# Predictions of a model fitted to DFT for known or invented materials (not first-principles results)

## Sr₂YFe₂AlO₇ (Ima2)
ML-hybrid DFT (HSE06) results
high-frequency dielectric constant: 3.82

## ordered In₀.₅Ga₀.₅IrS₃ (P2₁/m), iridium antisite on the indium site, at the allowed chemical potentials that minimize its formation energy
ML-r2SCAN with HSE06 band edges results
remark: further charges may be stable
formation energy (EF = Eg/2): 1.75 eV

## SrC₂O₂N₂ (R3c), sulfur on the nitrogen site
ML-hybrid DFT (HSE06) results
remark: further charges may be stable
charge-state transition level (0/-1) referenced to the VBM: 5.05 eV

## Zn₂Pt₂Cu (P-3m1)
ML-DFT (r2SCAN) results
compression modulus: 166 GPa

## CaWNF₅ (Pmn2₁)
ML-hybrid DFT (HSE06) results
estimated bandgap: 4.71 eV

## SiGe (93.75% Ge)/Al₀.₆₂₅Ga₀.₃₇₅As₀.₅Sb₀.₅ heterojunction (substrate: In₀.₆₂₅Ga₀.₃₇₅As(001))
ML-HSE06 + spin-orbit coupling results
remark: this method failed a lab check
valence-band edge of the first layer above that of the second layer: 0.62 eV

## ScBi(AsO4)2 (Pnna)
ML-hybrid DFT (HSE06) results
high-frequency dielectric constant: 3.70

## HgNiSe₂ (I4/mcm), (100) surface plane
ML-r2SCAN+rVV10 results
work function φ: 5.26 eV

## Sr₂N₂Br (C2/c)
ML-DFT (r2SCAN) results
modulus of rigidity: 23.7 GPa

## ZnS (F-43m), F on S's site
ML-r2SCAN with HSE06 band edges results
remark: further charges may be stable
charge-state transition level (+1/0) referenced to the VBM: 2.75 eV

## Tl₂ZnSnS₄ (I-4), tin antisite on the zinc site
ML-r2SCAN with HSE06 band edges results
remark: further charges may be stable
charge-state transition level (+1/0) referenced to the VBM: 1.14 eV

## crystalline Rh₃Cd/a-Al₂O₃ stack, with 7 interfacial O atoms per nm²
ML-DFT (r2SCAN) results
remark: a learned potential made the glass
W_sep (unrelaxed): 1.93 J/m^2

## amorphous Ir₈₆Al₁₄
ML-DFT (r2SCAN) results
remark: a learned potential made the glass
mass per unit volume: 15.35 g/cm3

## Ca₆Sc₂Zn₃Co₃C₅ (P2/m)
ML-DFT (r2SCAN) results
room-temperature resistivity: 44.4 μΩ·cm

## Zr3Sn2Se8 (C2/m), Zr vacancy
ML-r2SCAN+rVV10 with HSE06 band edges results
remark: further charges may be stable
charge-state transition level (+1/0) referenced to the VBM: 0.01 eV

## U6SeSO14 (Pnma)
ML-r2SCAN+rVV10 results
me*: 13.8 m_0

## As₂O₃ (P2₁/c), arsenic antisite on the oxygen site
ML-hybrid DFT (HSE06) results
remark: further charges may be stable
charge-state transition level (0/-1) referenced to the VBM: 2.40 eV

## amorphous Al₂O₃-Sc₂O₃ (molar ratio 69:31)
ML-r2SCAN with HSE06's shift results
remark: a learned potential made the glass; this method failed a lab check
estimated Tauc gap: 5.85 eV

## amorphous SrO-Al₂O₃-SiO₂-Y₂O₃ (molar ratio 53.3:18.8:25.5:2.4)
an ML model of a learned potential results
density (d): 3.64 g/cm3

## PbIn₂O₅ (Cmcm)
ML-DFT (r2SCAN) results
total (electronic + ionic) dielectric constant: 13.1

## film of hexagonal Hf₅Al₃N(10-10) on cubic ZnGa₂O₄(111)
ML-r2SCAN+rVV10 with HSE06 band edges results
remark: this method failed a lab check
ΦBn: -0.14 eV

## Zr6OsS2 (P-62m)
ML-DFT-PBEsol results
compression modulus: 142 GPa

## TlGa26As27 (F-43m)
ML-r2SCANh results
estimated bandgap: 1.26 eV

## La₂MnO₅ (I4/m), (211) surface plane
ML-DFT (r2SCAN) results
r2SCAN-calculated hydrogen adsorption energy ΔE_H: -1.38 eV

## Ti₂IrBi₂ (I4/mmm)
ML-DFT (r2SCAN) results
E_form: -0.38 eV/atom

## a-SiO₂/(Ge,Mo)Ox/a-HfO₂ (Ge:Mo = 75:25 in the interlayer)
ML-DFT (r2SCAN) results
remark: a learned potential made the glass; this method failed a lab check; the HfO2 is largely crystalline
Vth shift: -0.145 V

## amorphous Ta₂O₅-Al₂O₃ (molar ratio 96:4)
ML-r2SCAN+rVV10 results
remark: a learned potential made the glass
energy of formation ΔEf: -3.03 eV/atom

## MoTe₂ monolayer in contact with Mo(110)
ML-r2SCAN+rVV10 with HSE06 band edges results
remark: this method failed a lab check
ΦBn: 0.65 eV

## Ca₆ZrNp₂Cu₃O₁₇ (Ia-3), (111) surface plane
ML-DFT (r2SCAN) results
VBM depth below vacuum: 4.86 eV

## Mg3SbI2Cl (Pm)
ML-r2SCAN+rVV10, without spin-orbit coupling, averaged at 300 K results
average effective mass of holes: 0.54 m_0

## amorphous Te₆₅S₃₁La₄
ML-r2SCAN+rVV10 results
remark: a learned potential made the glass
mass per unit volume: 4.97 g/cm3

## CsYF₄ (Pmma)
ML-DFT (r2SCAN) results
modulus of rigidity: 18.0 GPa